Surrogate-model predictions

Within ML-estimated HSE06, the Ti_O-Zn_Ti complex in rutile TiO2 is found to have a reaction energy gain for Ti_O(+1) + Zn_Ti(-2) → Ti_O–Zn_Ti(-1) of 0.91 eV.
I on the Ni site paired with a Ni vacancy in NiSi (space group Pnma) (orthorhombic) was studied in ML-predicted r2SCAN, where its migration barrier equals 2.46 eV.
The 1NN complex of the Nb_Zn substitutional defect with H at an interstitial site in InGaZnO4 (space group P2/m) (an ordered alloy) was studied in ML-HSE06, where its pair binding energy at total charge +3 equals -0.49 eV.
C on the O sublattice and Fe at a site normally held by Zr side by side in HfZrO4 (space group Pc) (an ordered alloy) was studied in surrogate HSE06, where its binding energy with the Fermi level at mid-gap equals 2.64 eV.
Within surrogate HSE06, the As_O-Si_In pair in bixbyite In2O3 (space group Ia-3) is found to have a binding energy of the pair in charge state +2 of 1.13 eV.
S on O's site next to interstitial Ni in m-HfO2 was studied in ML-HSE06 (remark: shallow levels aren't counted), where its transition level above valence band (+1/0) equals 3.19 eV.
Within ML-HSE06, Al on W's site next to Te on Se's site in 2H-WSe2 (space group P63/mmc) is found to have a binding energy (positive if they attract) (Al_W(-3) + Te_Se(0) → Al_W–Te_Se(-3)) of 0.02 eV.
Within ML-HSE06, a vanadium dopant on a silicon site paired with a beryllium dopant on a silicon site in 4H-SiC is found to have an Eb (positive means attraction) for (Be_Si–vanadium_Si)⁻ from Be_Si⁻ + vanadium_Si⁰ of 1.14 eV.